InPaNaSi<sub>3</sub>N<sub>7</sub> [P2<sub>1</sub>/m, no. 11] | ML-r2SCAN | gap slope with pressure 15 meV/GPa
AlNb<sub>12</sub>In<sub>3</sub> [P4/mmm, no. 123] | ML-r2SCAN | reflectance (633 nm) 59 %
YAg4 [Imma] | ML-r2SCAN | interband ε2 (1.25 eV) 28
HgCd<sub>3</sub>Zn<sub>2</sub>Te<sub>2</sub>S<sub>4</sub> [Cm, no. 8] | ML-r2SCAN | size of hydrostatic d 1.1 pC/N
LaInTeO<sub>6</sub> [P-31c, no. 163] | ML-r2SCAN | vibrational free energy (50 K) 65 meV/atom
Ag<sub>10</sub>Cu<sub>5</sub>Gd<sub>3</sub>Se<sub>18</sub> [I-4m2, no. 119] | ML-r2SCAN | reflectance (dip in reflectance) 21 %
Ir<sub>6</sub>Ag<sub>2</sub>NiCu<sub>3</sub>Sr<sub>12</sub> [P222, no. 16] | ML-r2SCAN | elastic constant (C33) 69 GPa
BaPdSbO6 [No. 149] | ML-r²SCAN+U | highest phonon frequency 651 cm-1